Estimates from a network trained on simulations (not simulated directly).

We ran ML-r2SCAN+rVV10 on Cs<sub>2</sub>Zn<sub>3</sub>SiP<sub>4</sub> in C222, orthorhombic and found that its transverse speed of sound is 2.47 km/s.
We ran ML-r2SCAN meta-GGA on Mg<sub>2</sub>Rh<sub>3</sub>Si<sub>2</sub> in Pbam, orthorhombic and found that its transverse speed of sound is 3.17 km/s.
We ran ML-r2SCAN meta-GGA on Au<sub>5</sub>Si in Cmmm, orthorhombic and found that its transverse speed of sound is 0.977 km/s.
When Nb<sub>3</sub>BiAs<sub>2</sub>P<sub>4</sub>O<sub>24</sub> in P4/mbm, tetragonal is calculated with ML-r2SCAN meta-GGA, the transverse speed of sound is 3.43 km/s.
We ran ML-r2SCAN+rVV10 on Ge<sub>10</sub>H<sub>8</sub>FeN<sub>6</sub>O<sub>4</sub>S<sub>2</sub> in P-1, triclinic and found that its transverse speed of sound is 1.94 km/s.
We ran ML-r2SCAN meta-GGA on GaRu<sub>3</sub>O<sub>6</sub> in P2/m, monoclinic and found that its transverse speed of sound is 3.54 km/s.
We ran ML-r2SCAN meta-GGA on Ti<sub>4</sub>VAg<sub>3</sub> in P4/mmm, tetragonal and found that its transverse speed of sound is 2.32 km/s.
When Ba<sub>3</sub>BIn<sub>2</sub> in P4/mmm, tetragonal is calculated with ML-r2SCAN meta-GGA, the transverse speed of sound is 1.71 km/s.
When Ag<sub>5</sub>SbO<sub>5</sub> in C2/c, monoclinic is calculated with ML-r2SCAN meta-GGA, the transverse speed of sound is 1.51 km/s.
When CaYMnN4 in P-6m2 is calculated with ML-r2SCAN meta-GGA, the transverse speed of sound is 3.36 km/s.
We ran ML-r2SCAN+rVV10 on KAl3Tl2S6 in Cm and found that its transverse speed of sound is 1.82 km/s.
We ran ML-r2SCAN meta-GGA on Y<sub>3</sub>Sc<sub>7</sub>Ga<sub>5</sub>Ni<sub>3</sub>Pd<sub>2</sub>Ru<sub>3</sub> in P4mm, tetragonal and found that its transverse speed of sound is 2.73 km/s.
When Nb<sub>3</sub>Rh<sub>2</sub>Au in P4/mmm, tetragonal is calculated with ML-r2SCAN meta-GGA, the transverse speed of sound is 2.62 km/s.
We ran ML-r2SCAN+U on Ba<sub>2</sub>Al<sub>2</sub>O<sub>7</sub> in I4<sub>1</sub>/a, tetragonal and found that its transverse speed of sound is 2.70 km/s.
When CuInHfTe<sub>3</sub> in Pnma, orthorhombic is calculated with ML-r2SCAN meta-GGA, the transverse speed of sound is 1.64 km/s.
When Rh<sub>4</sub>Zn<sub>3</sub>Si in P4/mmm, tetragonal is calculated with ML-r2SCAN meta-GGA, the transverse speed of sound is 3.08 km/s.
When KCoO<sub>2</sub> in Fd-3m, cubic is calculated with ML-r2SCAN meta-GGA, the transverse speed of sound is 2.74 km/s.
We ran ML-r2SCAN meta-GGA on GePd<sub>6</sub>Co in P4/mmm, tetragonal and found that its transverse speed of sound is 2.14 km/s.
We ran ML-r2SCAN meta-GGA on ZrTa2Cu6 in P6/mmm and found that its transverse speed of sound is 2.65 km/s.
When Hf<sub>4</sub>Al<sub>12</sub>B<sub>3</sub>Pt<sub>6</sub>Rh<sub>2</sub> in Cmcm, orthorhombic is calculated with ML-r2SCAN meta-GGA, the transverse speed of sound is 2.96 km/s.
When ordered MnMgGe<sub>0.5</sub>Si<sub>0.5</sub> in P4mm, tetragonal is calculated with ML-r2SCAN meta-GGA, the transverse speed of sound is 3.39 km/s.
When TiV<sub>2</sub>MoO<sub>6</sub> in R3, rhombohedral is calculated with ML-r2SCAN+U, the transverse speed of sound is 3.69 km/s.
When CaPtGeSb in Cmcm is calculated with ML-r2SCAN meta-GGA, the transverse speed of sound is 1.67 km/s.
We ran ML-r2SCAN+rVV10 on ordered Si<sub>0.5</sub>Ge<sub>4.5</sub>Sb<sub>1.5</sub>As<sub>4</sub>P<sub>1.5</sub> in Fdd2, orthorhombic and found that its transverse speed of sound is 2.46 km/s.